Formula & Space group & Method & Mean linear thermal expansion at 300 K by r2SCAN [10⁻⁶/K] \\
\hline
Y$_{5}$Al$_{2}$Ga$_{3}$O$_{15}$ & #148 & ML-r²SCAN, quasi-harmonic to first order & 9.1 \\